Estimates for ideal, clean interfaces

| Compound | Functional | Remark | Work of separation [J/m²] |
|---|---|---|---|
| hexagonal WN(0001) on a rhombohedral CuGaO2(01-12) substrate | ML-estimated r2SCAN+rVV10 | this method failed a lab check: work of separation | 2.5 |
| Pm-3n Nb3Sn(110) on Cmcm NiB(010) | ML-estimated r2SCAN+rVV10 | - | 3.9 |
| cubic YZn(100) on an orthorhombic ZrSi(010) substrate | ML-estimated r2SCAN+rVV10 | - | 2.7 |
| cubic LaSb(100) on a cubic Ir(110) substrate | ML-estimated r2SCAN+rVV10 | - | 3 |
| α-Al(100) on a β′-NbRu(101) substrate | ML-estimated r2SCAN+rVV10 | - | 3.6 |
| cubic CsPbCl3(110) on a tetragonal AgInS2(110) substrate | ML-estimated r2SCAN+rVV10 | - | 0.4 |
| α2-Ti3Al(20-21) on a TiSi2(001) (Cmcm) substrate | ML-estimated r2SCAN+rVV10 | - | 3.6 |
| tetragonal WSi2(001) on a hexagonal Sr(10-11) substrate | ML-estimated r2SCAN+rVV10 | - | 2.4 |
| face-centered cubic Ag(110) on an orthorhombic K2S3(100) substrate | ML-estimated r2SCAN+rVV10 | this method failed a lab check: work of separation | 0.7 |
| tetragonal V3B2(201) on a face-centered cubic Ni(110) substrate | ML-estimated r2SCAN+rVV10 | - | 4.7 |
| rhombohedral As(0001) on an orthorhombic Co2Si(001) substrate | ML-estimated r2SCAN+rVV10 | - | 1.6 |
| tetragonal CoPt(100) on an orthorhombic CaTiO3(100) substrate | ML-estimated r2SCAN+rVV10 | this method failed a lab check: work of separation | 1.7 |
| tetragonal TiH2(112) on a tetragonal TiGa3(001) substrate | ML-estimated r2SCAN+rVV10 | - | 2.4 |
| Pt(111) on YF3(001) (β-YF3 structure) | ML-estimated r2SCAN+rVV10 | this method failed a lab check: a work of adhesion's change between two substrates | 0.6 |
| YF3(111) (β-YF3 type)–La(001) interface | ML-estimated r2SCAN+rVV10 | this method failed a lab check: a work of adhesion's change between two substrates | 0.9 |
| orthorhombic V2C(010) on a tetragonal MgH2(100) substrate | ML-estimated r2SCAN+rVV10 | this method failed a lab check: work of separation | 2.4 |